Machine-learning estimates for materials that may not exist

ML-r2SCAN predicts that TmGaSn [#139] has a hyperbolic window width of 0.000 eV.

ML-r2SCAN+U and HSE06 gives RuMg2O4F2 [Pnma] a clamped-ion polarisability of 11.2 Å³ per formula unit.